Estimates for ideal, clean interfaces

Formula  Theory  Remark  Work of separation per unit area [J/m²]
orthorhombic KO(110) with a bcc Ta(100) overlayer  ML-r2SCAN+rVV10  this method failed a lab check: work of separation  2.02
cubic RbCaF3(110) with a cubic ZnSe2(110) overlayer  ML-r2SCAN+rVV10  -  0.88
rhombohedral KLuS2(10-11) with an orthorhombic TlF3(010) overlayer  ML-r2SCAN+rVV10  -  0.93
tetragonal Zr3Te(100) with a cubic LaRh2(110) overlayer  ML-r2SCAN+rVV10  -  3.53
tetragonal Ta2B(101) with a hexagonal LiPd(10-10) overlayer  ML-r2SCAN+rVV10  -  3.97
rhombohedral LaAlO3(10-14) with an orthorhombic HfSi(110) overlayer  ML-r2SCAN+rVV10  this method failed a lab check: work of separation  1.92
hexagonal LiPd(0001) with a hexagonal YGa2(0001) overlayer  ML-r2SCAN+rVV10  -  3.4
rhombohedral SbI3(0001) with a cubic Si(111) overlayer  ML-r2SCAN+rVV10  -  0.99